Q: What does ML-HSE06+D3 give for a neutral missing S atom (VS) in TlBi4In6CoS18 in Pm, monoclinic (at the S-rich extreme)?
A: The formation enthalpy is 0.51 eV.

Q: What does ML-r2SCAN+rVV10 give for a neutral missing Hg atom (VHg) in MgHg7Te8Se in F-43m, cubic (at the Hg-rich extreme)?
A: The formation enthalpy is 1.24 eV.

Q: What does ML-DFT (r2SCAN) give for a neutral missing Ca atom (VCa) in SrCa2La7Ga4Au4 in P-1, triclinic (at the Ca-rich extreme)?
A: The formation enthalpy is 1.70 eV.

Q: What does ML-DFT (r2SCAN) give for a neutral missing Tl atom (VTl) in TlLiSrHgO4 in I-4, tetragonal (at the Tl-rich extreme)?
A: The formation enthalpy is 4.85 eV.

Q: What does ML-DFT (r2SCAN) give for a neutral missing In atom (VIn) in CsInH3 in P-1, triclinic (at the In-rich extreme)?
A: The formation enthalpy is 1.22 eV.

Q: What does ML-DFT (r2SCAN) give for a neutral missing vanadium atom (Va_V) in VRu7 in P-6m2, hexagonal (at the V-rich extreme)?
A: The formation enthalpy is 3.49 eV.

Q: What does ML-r2SCAN+rVV10 give for a neutral O vacancy in C13H11ClO3S in P-1 (O-rich)?
A: The formation enthalpy is 1.92 eV.

Task: estimate the ML-DFT (r2SCAN) result for a neutral missing Au atom (VAu) in La2AgAuCd in Cmmm, orthorhombic (at the Au-rich extreme).
Answer: formation enthalpy 2.04 eV

Task: estimate the ML-DFT (r2SCAN) result for a neutral missing In atom (VIn) in ordered In0.125Ga0.875 in P-43m, cubic (at the In-rich extreme).
Answer: formation enthalpy 0.48 eV

Q: What does ML-DFT (r2SCAN) give for a neutral O vacancy in NiPd3O8 in R-3m (O-rich)?
A: The formation enthalpy is 1.50 eV.

Task: estimate the ML-DFT (r2SCAN) result for a neutral missing Ag atom (VAg) in Ag2GeS3 in P2/m, monoclinic (at the Ag-rich extreme).
Answer: formation enthalpy 0.58 eV

Q: What does ML-DFT (r2SCAN) give for a neutral missing Al atom (VAl) in Zn3AlPS3 in R3m, rhombohedral (at the Al-rich extreme)?
A: The formation enthalpy is 5.38 eV.

Q: What does ML-DFT (r2SCAN) give for a neutral missing Ru atom (VRu) in CaAs4Ru8 in I4/mmm, tetragonal (at the Ru-rich extreme)?
A: The formation enthalpy is 0.11 eV.

Task: estimate the ML-DFT (r2SCAN) result for a neutral missing Ti atom (VTi) in ZrTa8Ti4Co3 in Immm, orthorhombic (at the Ti-rich extreme).
Answer: formation enthalpy 2.42 eV

Q: What does ML-DFT (r2SCAN) give for a neutral missing Zn atom (VZn) in W3Zn2O in Pmm2, orthorhombic (at the Zn-rich extreme)?
A: The formation enthalpy is 1.25 eV.

Task: estimate the ML-r2SCAN+rVV10 result for a neutral Ag vacancy in Ag2HgSiS4 in Pc (Ag-rich).
Answer: formation enthalpy 0.92 eV

Q: What does ML-r2SCAN+rVV10 give for a neutral missing Sr atom (VSr) in ordered Ba0.5Sr0.5S in R-3m, rhombohedral (at the Sr-rich extreme)?
A: The formation enthalpy is 8.14 eV.

Task: estimate the ML-HSE06+D3 result for a neutral S vacancy in TmSiS3 in P-31m (S-rich).
Answer: formation enthalpy 3.38 eV

Task: estimate the ML-DFT (r2SCAN) result for a neutral La vacancy in LaScO3 in P42mc (La-rich).
Answer: formation enthalpy 12.99 eV

Task: estimate the ML-DFT (r2SCAN) result for a neutral Y vacancy in YIr4B4 in P42/n (Y-rich).
Answer: formation enthalpy 4.49 eV

Q: What does ML-DFT (r2SCAN) give for a neutral missing B atom (VB) in YB2C2 in P4/mbm, tetragonal (at the B-rich extreme)?
A: The formation enthalpy is 2.80 eV.

Task: estimate the ML-r2SCAN+rVV10 result for a neutral missing Te atom (VTe) in BaTe2 (barium ditelluride) in C2/c, monoclinic (at the Te-rich extreme).
Answer: formation enthalpy 0.69 eV

Task: estimate the ML-r2SCAN+rVV10 result for a neutral missing Se atom (VSe) in ordered Bi2Se2.25S0.75 in P-1, triclinic (at the Se-rich extreme).
Answer: formation enthalpy 1.74 eV

Task: estimate the ML-DFT (r2SCAN) result for a neutral missing O atom (VO) in Cu2Si2O5 in P1, triclinic (at the O-rich extreme).
Answer: formation enthalpy 4.48 eV

Q: What does ML-DFT (r2SCAN) give for a neutral In vacancy in In2GeTe4 in Cmc21 (In-rich)?
A: The formation enthalpy is 1.72 eV.

Task: estimate the ML-r2SCAN+rVV10 result for a neutral missing Y atom (VY) in KYS2 in I4_1/amd, tetragonal (at the Y-rich extreme).
Answer: formation enthalpy 10.10 eV

Q: What does ML-DFT (r2SCAN) give for a neutral missing O atom (VO) in K4Pa3NbO12 in Im-3m, cubic (at the O-rich extreme)?
A: The formation enthalpy is 6.09 eV.

Q: What does ML-DFT (r2SCAN) give for a neutral missing Ca atom (VCa) in Cs12CaAu4 in Im-3, cubic (at the Ca-rich extreme)?
A: The formation enthalpy is 0.57 eV.

Q: What does ML-r2SCAN+rVV10 give for a neutral missing S atom (VS) in Ag2HgSnTe2S2 in C2, monoclinic (at the S-rich extreme)?
A: The formation enthalpy is 1.38 eV.

Task: estimate the ML-r2SCAN+rVV10 result for a neutral missing Te atom (VTe) in Cs2ZnTe2 in Ibam, orthorhombic (at the Te-rich extreme).
Answer: formation enthalpy 3.21 eV

Task: estimate the ML-DFT (r2SCAN) result for a neutral O vacancy in Ca2Nb2O7 in Fd-3m (O-rich).
Answer: formation enthalpy 5.11 eV

Q: What does ML-r2SCAN+rVV10 give for a neutral missing Rb atom (VRb) in Rb4H8S3O9 in C2, monoclinic (at the Rb-rich extreme)?
A: The formation enthalpy is 4.20 eV.